Rough figures, taken from calculations and perturbed at random.

According to approximate r2SCAN meta-GGA, the segregation energy per point defect for the Si-decorated Σ9(221) GB of Ir (interstitial position 1) equals about -0.74 eV.
We consider the O-doped Mo Σ9(114) grain boundary (interstitial positions 1 and 3 both occupied), for which the approximate r2SCAN (VASP, on a learned potential's structure, cutoff ev: 450, mesh ang: 32, semicore: True) segregation energy per point defect is about -2.38 eV.
[approximate r2SCAN (Ansatz, relaxing)] The segregation energy per point defect for the Mo Σ13(134) GB with interstitial O at site 3 is about -2.20 eV.
If approximate r2SCAN meta-GGA is used for a Ru (10-11) grain boundary with C at interstitial site 3 and substitutional S at the tight site, the resulting segregation energy per point defect is about -0.5 eV.
Here the segregation energy per point defect for a Σ3 (111) twin boundary in iridium with phosphorus replacing the host atom at one spacious site per 3 boundary unit cells is given by approximate LDA (Quantum ESPRESSO, on a learned potential's structure, mesh ang: 32) as about -0.3 eV.
The segregation energy per point defect obtained with approximate r2SCAN meta-GGA for the Ru (10-12) GB with C_i (site 1) + V_Ru (loose site) in a 2× cell is -1.0 eV.
Approximate HSE06 (Ansatz, on a learned potential's structure, coarse mesh) segregation energy per point defect for a Σ9(114) grain boundary in W with O in hole 1: -2.2 eV.
Based on approximate r2SCAN meta-GGA, the segregation energy per point defect for Mo Σ11(113) GB + C_i (site 1) + S_i (site 3) + Mo vacancy (loose site) is estimated at -0.75 eV.
The table lists the approximate r2SCAN (Ansatz, on a learned potential's structure, coarse mesh) segregation energy per point defect for a (20-23) grain boundary in ruthenium where C occupies void 1, S replaces the host atom at the spacious site and the compressed lattice site is vacant as -1.9 eV.
The approximate r2SCAN+rVV10 (VASP, on a learned potential's structure, coarse mesh) data give the segregation energy per point defect for the S-decorated (11-24) grain boundary of Ru (interstitial site no. 2) as about -2.07 eV.
As for Ru GB (31-40) with interstitial impurities (S at site 1, O at site 3), the segregation energy per point defect with approximate r2SCAN meta-GGA comes out at about -2.02 eV.
[approximate r2SCAN meta-GGA] The segregation energy per point defect for a Σ9(221) grain boundary in Ir with H in hole 1 and H in hole 3 is -0.64 eV.
The entry for the Cu Σ9(114) GB with both interstitial O (site 1) and substitutional O (large-volume site) records the approximate r2SCAN (Ansatz, relaxing) segregation energy per point defect as -0.72 eV.
